These calculated values have been blurred a little, so none is exact

Calculations on interstitial silver diffusion in ordered ferroelectric HZO in Pc, no. 7 (+2 charge state, unpaired electrons: 1) with approximate DFT-HSE06 yield a migration barrier (along [1 0 0]) of 2.02 eV.
With approximate DFT-r2SCAN, we obtain for interstitial helium diffusion in cuprite cuprous oxide in Pn-3m, no. 224 (neutral) a migration barrier (in all three dimensions) of 0.16 eV.
Calculations on interstitial copper diffusion in garnet YAG in Ia-3d, no. 230 (+2 charge state, unpaired electrons: 1) with approximate DFT-r2SCAN yield a migration barrier (along [1 -1 -1]) of 0.76 eV.
Calculations on Zn migration by the interstitial mechanism in TiO2 in I41/amd (anatase, charge +2) with approximate DFT-r2SCAN yield a migration barrier (in all three dimensions) of 0.3 eV.
Calculations on interstitial fluorine diffusion in wurtzite zinc oxide in P63mc, no. 186 (-1 charge state) with approximate DFT-HSE06 yield a migration barrier (within the (0 0 1) plane) of 0.48 eV.
Calculations on interstitial nitrogen diffusion in zinc blende cadmium telluride in F-43m, no. 216 (neutral, unpaired electrons: 1) with approximate DFT-HSE06 (remark: The search reached its limit of time before it had tried every likely hop, so a lower path is likelier than usual) yield a migration barrier (in all three dimensions) of 0.73 eV.
Calculations on interstitial palladium diffusion in rhombohedral yttrium oxyfluoride in R-3m, no. 166 (neutral) with approximate DFT-r2SCAN yield a migration barrier (within the (0 0 1) plane) of 1.44 eV.
Calculations on interstitial cobalt diffusion in 3C-silicon carbide in F-43m, no. 216 (+1 charge state, unpaired electrons: 2) with approximate DFT-r2SCAN yield a migration barrier (in all three dimensions) of 2.13 eV.
With approximate DFT-r2SCAN, we obtain for interstitial carbon diffusion in rock salt magnesium oxide in Fm-3m, no. 225 (neutral, unpaired electrons: 2) a migration barrier (in all three dimensions) of 3.25 eV.
Calculations on Be migration by the interstitial mechanism in ZnSe in F-43m (zinc-blende, charge +2) with approximate DFT-r2SCAN yield a migration barrier (in all three dimensions) of 0.55 eV.
Calculations on interstitial indium diffusion in zinc blende ZnS in F-43m, no. 216 (+1 charge state) with approximate DFT-HSE06 yield a migration barrier (in all three dimensions) of 0.69 eV.
With approximate DFT-r2SCAN, we obtain for diffusion of silver-site indium via silver vacancies in fcc silver in Fm-3m, no. 225 a migration barrier (in all three dimensions) of 0.54 eV.
With approximate DFT-HSE06, we obtain for In migration by the interstitial mechanism in GaN in P63mc (wurtzite, charge +1) (remark: In r2SCAN a form with the displaced host atom further from the guest, or the host further rearranged, lies up to 0.2 eV below the lowest compact form) a migration barrier (within the (0 0 1) plane) of 1.24 eV.
Calculations on diffusion of germanium-site antimony via germanium vacancies in diamond-cubic germanium in Fd-3m, no. 227 (-2 charge state, unpaired electrons: 1) with approximate DFT-r2SCAN (remark: At the lowest form or the saddle a carrier is only weakly bound, and spreads over much of the supercell; The program warned of excitonic_instability at the lowest form or on the highest hop, so an electronic state may not be the lowest) yield a migration barrier (in all three dimensions) of 0.84 eV.
Calculations on interstitial arsenic diffusion in rhombohedral lanthanum aluminate in R-3c, no. 167 (-1 charge state) with approximate DFT-HSE06 (remark: r2SCAN's barrier changed by -0.35 eV from the smaller supercell to the larger, so it may not be converged in the cell's size) yield a migration barrier (in all three dimensions) of 0.67 eV.
Calculations on Si migration by the interstitial mechanism in InGaZnO4 in P2/m (ordered crystalline, charge +4) with approximate DFT-r2SCAN (remark: In r2SCAN a form with the displaced host atom further from the guest, or the host further rearranged, lies up to 0.4 eV below the lowest compact form) yield a migration barrier (along [0 1 0]) of 1.7 eV.